All results below come from a machine-learned surrogate that estimates what the named method would give; none is a calculation or measurement. Some random noise has been added.

The binding energy (positive if they attract) (between neutral defects) that ML-estimated DFT-HSE06 assigns to a substitutional Ga dopant next to Zr in an interstitial position (Ga_{Si}–Zr_{i}) in Si (silicon) is 1.8 eV.
For a system consisting of NiAl (110) bonded to MoSi2 (001) with 6.5 atoms/nm² of boron in between (remark: this method has passed no lab check, and failed one on pairs that react), the ML-estimated r²SCAN+rVV10 relaxed film-substrate work of separation is 3.1 J/m².
For a system consisting of Ca on Ga's site next to Cd on Zn's site in InGaZnO4 (P2/m, an ordered alloy), the ML-estimated DFT-HSE06 binding energy (positive if they attract) (between neutral defects) is 0.2 eV.
The table lists the ML-estimated DFT-r2SCAN dopant segregation energy for Cr3Si (A15) on SiGe (110) with the scandium interstitial at the interface (remark: an idealized interface) as -2.4 eV.
Question: For an interstitial sulfur atom at the interface between TiGe2 and Si (111) (remark: an idealized interface), what is the energy of segregation (dopant at the optimal interface site minus dopant in the semiconductor) in ML-estimated DFT-r2SCAN? Answer: about -3.22 eV.
The ML-estimated r²SCAN+rVV10 number for the relaxed interfacial work of separation of LaAlO3 (11-20) covered first with phosphorus at an areal density of 13.6 nm^-2 and then with W (110) (remark: this method failed a lab check: a work of adhesion's change between two substrates) is 0.71 J/m².
System: the As_Si substitutional defect at the boundary between SiGe (001) and a film of V3Si (remark: an idealized interface); functional: ML-estimated DFT-r2SCAN; segregation energy (final minus initial energy as the dopant leaves the semiconductor interior for the best interface site): about -1.2 eV.
Method: ML-estimated DFT-r2SCAN; property: relaxed work of separation (cost per unit area of detaching the film, with the impurity on the more favourable face); structure: Ta (110) on TiO2-terminated SrTiO3 (001) with boron impurities at 5.9e14 cm⁻² trapped beneath the film (remark: not checked against measurements); value: 2.6 J/m².
We consider the Ir (111)-on-B-terminated TiB2 (0001) interface carrying 1.1e15 sulfur atoms per square centimetre (remark: this method has passed no lab check, and failed one on pairs that react), for which the ML-estimated r²SCAN+rVV10 work of separation (relaxed separated slabs minus the joined interface, per unit area, with the impurity on its preferred side) is 0.77 J/m².
[ML-estimated DFT-r2SCAN] The interfacial segregation energy for a single sulfur interstitial placed at the Hf5Ge3 (Mn5Si3 type)-on-SiGe (001) interface (remark: an idealized interface) is -3.2 eV.
Note on the W (110)-on-CaZrO3 (001) interface carrying chromium at an areal density of 9.8 nm^-2 (remark: not checked against measurements): relaxed work of adhesion with ML-estimated DFT-r2SCAN is 1.24 J/m².
